Neural-network predictions for possibly hypothetical materials.

Calculations on As on the P site (As_P) in monoclinic Cd2Ge2AsP3 (#5) (in the growth that favours it most) with ML-r2SCAN with HSE06 band edges (remark: further charges may be stable) yield a formation energy for EF in the middle of the band gap of 0.0 eV.

With an ML model of a dielectric-dependent hybrid + SOC, we obtain for the Pb0.5Sr0.5HfO3/YScO3 interface, pseudomorphic on LaScO3(001) (remark: this method failed a lab check) a conduction-band offset (YScO3 minus Sr0.5Pb0.5HfO3) of 1.6 eV.

Calculations on rhombohedral Li6Mg2GeS6 (#148) with ML-r2SCAN meta-GGA yield an electron effective mass of 0.7 m_0.

With ML-r2SCAN+rVV10, quasi-harmonic to first order, we obtain for orthorhombic Rb2AgAs (#63) a mean linear thermal expansion coefficient at 300 K from r2SCAN of 25 10⁻⁶/K.

With ML-r2SCAN meta-GGA, we obtain for a dilute W impurity in silver (Ag) a dissolution energy from the elemental solute of 3.4 eV.

Calculations on monoclinic RbSi3TmO8 (#5) with ML-r2SCAN meta-GGA yield a hole effective mass mh* of 7 m_0.

With an ML model of a dielectric-dependent hybrid + SOC, we obtain for BaSnO3/Sr0.5Pb0.5HfO3 on LaAlO3(001) (remark: this method failed a lab check) a conduction-band offset (Sr0.5Pb0.5HfO3 minus BaSnO3) of 1.5 eV.

Calculations on glassy 71.8SiO2-22.4Al2O3-5.8Y2O3 (mol%) with an ML model of a learned potential yield a mass density (ρ) of 2.6 g cm⁻³.

With an ML model of a learned potential, we obtain for amorphous Ta56Si33Mg11 oxynitride with 33% N a mass density (ρ) of 5.8 g cm⁻³.

Calculations on the interface between HfPd3 and SiGe(110) with ML-r2SCAN with HSE06 band edges (remark: this method failed a lab check) yield an electron Schottky barrier of 0.7 eV.

With ML-r2SCAN+rVV10, we obtain for monolayer SnS/Rh(100) an unrelaxed W_sep of 3.0 J/m^2.

With ML-r2SCAN meta-GGA, we obtain for Zn6Cu5Ag5Pd4 (F-43m) a ħω_p of 6.5 eV.

With ML-r2SCAN+rVV10, we obtain for triclinic C16H14Hf2O3S2 (#2) a hole effective mass mh* of 7 m_0.

With ML-r2SCAN meta-GGA, we obtain for monoclinic Gd3MgTiO7 (#8) an electron effective mass of 5 m_0.

With ML-r2SCAN+rVV10, we obtain for triclinic C16H28Cl6HgN4 (#2) a shear modulus of elasticity of 5 GPa.

With ML-r2SCAN+rVV10, we obtain for glassy 82HfO2-12.4Al2O3-5.6ZrO2 (mol%) (remark: a learned potential made the glass) a Young modulus of 153 GPa.

Calculations on Mo2Pd2Ga3Ti (Cm) with ML-r2SCAN meta-GGA yield a shear modulus of elasticity of 66 GPa.

Calculations on a La gate on amorphous Al2O3 with ML-r2SCAN meta-GGA (remark: a learned potential made the glass; this method failed a lab check) yield an effective work function (EWF) of 3.5 eV.

With ML-r2SCAN+D3, we obtain for amorphous Ge26Sb9Te43Se22 (remark: a learned potential made the glass) a per-atom formation energy of 0.0 eV atom⁻¹.

Calculations on monoclinic Hf3GeO8 (#14) (at 300 K) with ML-r2SCAN meta-GGA yield an isotopically pure lattice thermal conductivity of 5 W m-1 K-1.

Calculations on glassy Si23Sb26Se51 with ML-r2SCAN+rVV10 (remark: a learned potential made the glass) yield an energy of formation ΔEf of -0.2 eV atom⁻¹.

Calculations on TiVRhGa (F-43m) with ML-r2SCAN meta-GGA yield a hole effective mass mh* of 0.5 m_0.

Calculations on two-layer AlOBr with ML-r2SCAN+rVV10 (remark: this method failed a lab check) yield a work of separation of 0.22 J/m^2.

With ML-r2SCAN+rVV10, we obtain for Se and Si on each other's sites in Cu2SiSe2S (Cmc21) (charge: 0) a close anti-site pair energy of 4.2 eV.